{"compound": "CaTiF6 (calcium hexafluorotitanate)", "space_group": "R-3, rhombohedral", "system": "(01-12) facet", "method": "ML-r²SCAN+rVV10", "ionization potential [eV]": 9.9}
{"compound": "non-crystalline silicon titanium yttrium oxynitride (Ti/(Si+Ti+Y) = 0.33, Y/(Si+Ti+Y) = 0.24, N/(N+O) = 0.2)", "method": "an ML model of a learned potential", "density [g/cm³]": 3.8}